These calculated values have been blurred a little, so none is exact

According to approximate HSE06, a complex of a tantalum atom occupying a hafnium site and yttrium at a hafnium site in monoclinic HfO2 has a -1/-2 thermodynamic level (from VBM) of 5.53 eV. According to approximate HSE06, C on the O sublattice with N on the O sublattice as its nearest neighbour in alpha-Al2O3 has a ε(+1/0) − E_V of 4.01 eV. According to approximate HSE06, a N vacancy in β-Si3N4 in P63/m has a +3/+1 thermodynamic level (from VBM) of 1.12 eV. At the approximate HSE06 level, F at a site normally held by O paired with N occupying one O site at nearest-neighbour distance in HfZrO4 in Pc (an ordered alloy) shows a position of the +4/+2 level above the VBM of 1.22 eV.